Surrogate-model predictions

[ML-r2SCAN+rVV10] cubic LaZn(110)/cubic K(110): work of interfacial separation = 0.54 J m⁻²
[ML-r2SCAN+rVV10] hexagonal MoN(10-10)/orthorhombic Bi2GeO5(100) (remark: this method failed a lab check: work of separation): work of interfacial separation = 1.62 J m⁻²
[ML-r2SCAN+rVV10] cubic HoTl(100)/orthorhombic Ba2ZnBi2(010) (remark: this method failed a lab check: work of separation): work of interfacial separation = 1.28 J m⁻²
[ML-r2SCAN+rVV10] trigonal La2O2S(0001)/rhombohedral Sr2NBr(0001): work of interfacial separation = 0.26 J m⁻²
[ML-r2SCAN+rVV10] Ba(110) coating on TiO2-terminated SrTiO3(001) (cubic perovskite type) (remark: this method failed a lab check: a work of adhesion's change between two substrates): work of separation (WoS) = 2.01 J m⁻²
[ML-r2SCAN+rVV10] cubic DyH2(110)/orthorhombic Ca2GeO4(010) (remark: this method failed a lab check: work of separation): work of interfacial separation = 1.27 J m⁻²
[ML-r2SCAN+rVV10] hexagonal Dy(0001)/tetragonal Cr5B3(101): work of interfacial separation = 4.33 J m⁻²
[ML-r2SCAN+rVV10] Pm-3m NbIr3(111) on P63mc PbI2(0001) (remark: this method failed a lab check: work of separation): work of interfacial separation = 0.62 J m⁻²
[ML-r2SCAN+rVV10] cubic TiN(100)/hexagonal Ti3SiC2(0001): work of interfacial separation = 2.99 J m⁻²
[ML-r2SCAN+rVV10] cubic LaSb(100)/hexagonal HfB2(10-11): work of interfacial separation = 2.12 J m⁻²
[ML-r2SCAN+rVV10] cubic CaF2(110)/orthorhombic NaMgF3(001): work of interfacial separation = 0.75 J m⁻²
[ML-r2SCAN+rVV10] P42/mnm Ti2N(110) on R-3m TlBiS2(0001) (remark: this method failed a lab check: work of separation): work of interfacial separation = 1.78 J m⁻²
[ML-r2SCAN+rVV10] orthorhombic Ta5B6(010)/rhombohedral BaSnF6(10-10) (remark: this method failed a lab check: work of separation): work of interfacial separation = 0.89 J m⁻²
[ML-r2SCAN+rVV10] Pnma Sr2Sn(001) on Pnma Sr2Si(001): work of interfacial separation = 1.35 J m⁻²
[ML-r2SCAN+rVV10] cubic ZrRu(110)/cubic Sr3BiN(110) (remark: this method failed a lab check: work of separation): work of interfacial separation = 1.07 J m⁻²
[ML-r2SCAN+rVV10] cubic Mo3Ge(100)/tetragonal HfO2(001) (remark: this method failed a lab check: work of separation): work of interfacial separation = 1.94 J m⁻²